Approximate values from a learned model for materials that may not exist:

Within ML-r²SCAN, Mo1 Pb1 Ti1 V1 in P4mm is found to have an imaginary part of the dielectric constant at a wavelength of 633 nm of 30.4.
Ca1 Cu1 Rh2 in Fm-3m was studied in ML-r²SCAN, where its imaginary part of the dielectric constant at a wavelength of 633 nm equals 16.6.
Sr2NiRh2 in Immm was studied in ML-r²SCAN, where its imaginary part of the dielectric constant at a wavelength of 633 nm equals 15.7.
Within ML-r²SCAN, ZrCoCu in Cmcm is found to have an imaginary part of the dielectric constant at a wavelength of 633 nm of 26.8.
Within ML-r²SCAN, Al5 Ga5 Ir1 Rh6 Zr2 in P63mc is found to have an imaginary part of the dielectric constant at a wavelength of 633 nm of 18.7.
Within ML-r²SCAN, As1 Ge1 Mo2 in Imm2 is found to have an imaginary part of the dielectric constant at a wavelength of 633 nm of 19.2.
Within ML-r²SCAN, Nb6 Pt5 Ru1 in Immm is found to have an imaginary part of the dielectric constant at a wavelength of 633 nm of 36.4.
Ag1 Ba1 Hf1 in Immm was studied in ML-r²SCAN, where its imaginary part of the dielectric constant at a wavelength of 633 nm equals 14.7.
Al3 Hf4 in P6/mmm was studied in ML-r²SCAN, where its imaginary part of the dielectric constant at a wavelength of 633 nm equals 26.5.
Ge3 In1 Sr2 Zn4 in P-4m2 was studied in ML-r²SCAN, where its imaginary part of the dielectric constant at a wavelength of 633 nm equals 18.9.
Within ML-r²SCAN, Cu14 Ga1 Mn1 in P4/mmm is found to have an imaginary part of the dielectric constant at a wavelength of 633 nm of 10.8.
Within ML-r²SCAN, Y2TaRu4In3 in P-4m2 is found to have an imaginary part of the dielectric constant at a wavelength of 633 nm of 22.2.
Within ML-r²SCAN, Y2Si in R-3m is found to have an imaginary part of the dielectric constant at a wavelength of 633 nm of 15.5.
Al2 Ir5 Ti4 V1 W8 in Pmmm was studied in ML-r²SCAN, where its imaginary part of the dielectric constant at a wavelength of 633 nm equals 33.6.
Within ML-r²SCAN, Ga1 Pt2 in Fm-3m is found to have an imaginary part of the dielectric constant at a wavelength of 633 nm of 22.0.
Co5Zn13 in Cmmm was studied in ML-r²SCAN, where its imaginary part of the dielectric constant at a wavelength of 633 nm equals 19.1.
Within ML-r²SCAN, Ba2 Ca3 Te2 in C2/m is found to have an imaginary part of the dielectric constant at a wavelength of 633 nm of 5.8.
SrSc5Se4S2 in I41/amd was studied in ML-r²SCAN, where its imaginary part of the dielectric constant at a wavelength of 633 nm equals 2.7.
Within ML-r²SCAN, cherepanovite (RhAs) is found to have an imaginary part of the dielectric constant at a wavelength of 633 nm of 19.8.
Ge1 K1 Pd5 in P4/mmm was studied in ML-r²SCAN, where its imaginary part of the dielectric constant at a wavelength of 633 nm equals 17.3.
Within ML-r²SCAN, Ga2 Mg3 Si1 Y3 in P-62m is found to have an imaginary part of the dielectric constant at a wavelength of 633 nm of 25.1.
Cs2 Si1 in P-1 was studied in ML-r²SCAN, where its imaginary part of the dielectric constant at a wavelength of 633 nm equals 4.9.
Ag6 Ca1 Ta1 in P-1 was studied in ML-r²SCAN, where its imaginary part of the dielectric constant at a wavelength of 633 nm equals 17.4.
Within ML-r²SCAN, Ag6 Ge1 Ir1 in Pm-3 is found to have an imaginary part of the dielectric constant at a wavelength of 633 nm of 19.5.
Cu15 Ge1 Ir4 in P6/mmm was studied in ML-r²SCAN, where its imaginary part of the dielectric constant at a wavelength of 633 nm equals 21.1.
Within ML-r²SCAN, Sc8Sb3PSe4 in Cmmm is found to have an imaginary part of the dielectric constant at a wavelength of 633 nm of 9.1.
Within ML-r²SCAN, Ir3 La3 Zn2 in Cmcm is found to have an imaginary part of the dielectric constant at a wavelength of 633 nm of 23.1.
Within ML-r²SCAN, Hf2 Mn2 Pd1 in C2/m is found to have an imaginary part of the dielectric constant at a wavelength of 633 nm of 21.8.
Within ML-r²SCAN, Ga1 Nb4 Rh5 in P4/mmm is found to have an imaginary part of the dielectric constant at a wavelength of 633 nm of 34.3.
Bi1 Pd6 Ti1 in P4/mmm was studied in ML-r²SCAN, where its imaginary part of the dielectric constant at a wavelength of 633 nm equals 38.0.
Within ML-r²SCAN, Ga2MgAu2 in C2/c is found to have an imaginary part of the dielectric constant at a wavelength of 633 nm of 22.7.
Al2 Co3 W1 in P4/mmm was studied in ML-r²SCAN, where its imaginary part of the dielectric constant at a wavelength of 633 nm equals 20.2.